Estimates for ideal, clean interfaces

ML-predicted r2SCAN+rVV10 predicts that the ScSb(100) [Fm-3m]/MoSe2(0001) [P6_3/mmc] interface (remark: this method failed a lab check: work of separation) has an interfacial work of separation of 0.3 J m⁻².
ML-predicted r2SCAN+rVV10 predicts that the HgCdTe2(100) [P-4m2] [zincblende (110)]/Ga2Se3(010) [Cc] interface has an interfacial work of separation of 0.39 J m⁻².
ML-predicted r2SCAN+rVV10 predicts that the Si(100) [Fd-3m]/PbSb2O6(10-12) [P-31m] interface has an interfacial work of separation of 2.54 J m⁻².
ML-predicted r2SCAN+rVV10 predicts that Pm-3m FeCo(110) on Pm-3m BaSnO3(110) (remark: this method failed a lab check: work of separation) has an interfacial work of separation of 2.5 J m⁻².